ML-r2SCAN+rVV10 and HSE06 predicts that K3BiCl6 in P21/c has a static dielectric constant κ of 7.5.
ML-r2SCAN+rVV10 predicts that orthorhombic PSi2Sn in Pmn21 has a static dielectric constant κ of 13.2.
ML-r2SCAN and r2SCAN+rVV10 gives SrSnS3 in R-3 a static dielectric constant κ of 12.8.
ML-r2SCAN and r2SCAN+rVV10 predicts that C13H23ClO in P21 has a static dielectric constant κ of 3.62.
ML-r2SCAN predicts that trigonal sodium hexafluoroarsenate in P-31c has a static dielectric constant κ of 3.92.
ML-r2SCAN predicts that KLi(NH2)2 in P1 has a static dielectric constant κ of 6.8.
ML-r2SCAN and r2SCAN+rVV10 gives BaZnGeSe4 in Ama2 a static dielectric constant κ of 9.2.
ML-r2SCAN+U and HSE06 predicts that rhombohedral CeCu3K3O6 in R3m has a static dielectric constant κ of 9.8.
ML-r2SCAN+U, with HSE06's ε∞ gives orthorhombic barium indate in Pbam a static dielectric constant κ of 16.9.
ML-r2SCAN gives rhombohedral CsMgO4SnTl in R3 a static dielectric constant κ of 10.9.
ML-r2SCAN and r2SCAN+rVV10 predicts that monoclinic CdZn2S3 (cadmium zinc sulfide) in Cc has a static dielectric constant κ of 8.7.
ML-r2SCAN gives monoclinic neodymium magnesium titanate in Cm a static dielectric constant κ of 24.8.
ML-r2SCAN gives Cs3Ca2BiO6 in Fddd a static dielectric constant κ of 12.9.
ML-r2SCAN gives Na2ZnF4 in Pnma a static dielectric constant κ of 4.84.
ML-r2SCAN gives orthorhombic Na3PaO4 (sodium protactinium oxide) in Pba2 a static dielectric constant κ of 11.8.
ML-r2SCAN and r2SCAN+rVV10 predicts that monoclinic C4H12N4O6 in C2/c has a static dielectric constant κ of 4.22.
ML-r2SCAN and r2SCAN+rVV10 gives monoclinic hafnium dinitrate oxide in C2/c a static dielectric constant κ of 6.7.
ML-r2SCAN predicts that rhombohedral BaY2ZrO6 (barium yttrium zirconium oxide) in R3 has a static dielectric constant κ of 18.1.
ML-r2SCAN gives Zn4Si3Hg2Se4S8 in I-42m a static dielectric constant κ of 10.5.
ML-r2SCAN gives rhombohedral Y6NpO12 (yttrium neptunium oxide) in R-3 a static dielectric constant κ of 15.6.
ML-r2SCAN gives CdGeN2 in Pna21 a static dielectric constant κ of 11.3.
ML-r2SCANh gives hexagonal tin carbide in P6222 a static dielectric constant κ of 15.5.
ML-r2SCAN+U+rVV10, with HSE06's ε∞ predicts that orthorhombic CoMoIrO6 (cobalt molybdenum iridium oxide) in P21212 has a static dielectric constant κ of 17.3.
ML-r2SCAN predicts that monoclinic lithium antimonate in Cc has a static dielectric constant κ of 10.5.